Calculated results with some random noise added

## baddeleyite-type HfO2, Lu on Hf's site next to interstitial Cu
approximate HSE06 results
CBM-referenced depth of ε(+1/0): 3.07 eV

## 4H-SiC, H atom at an interstitial site beside Ti on the Si site
approximate HSE06 results
reaction energy gain for Ti_Si(0) + H_i(+1) → Ti_Si–H_i(+1): 0.6 eV

## alpha-quartz SiO2 (space group P3221), Al replacing a Si atom paired with C substituting for O
approximate HSE06 results
remark: Al_Si–C_O(-3) has rearranged away from the named sites; Al_Si–C_O(-3) may not be converged
complex binding energy, Al_Si(-1) + C_O(-2) → Al_Si–C_O(-3): -1.14 eV

## wurtzite GaN (space group P63mc), Li atom occupying a Ga site next to interstitial F
approximate HSE06 results
remark: Li_Ga–F_i can rearrange into a lower defect; F_i can rearrange into a lower defect
energy gain upon Li_Ga(-1) + F_i(-1) → Li_Ga–F_i(-2): 0.74 eV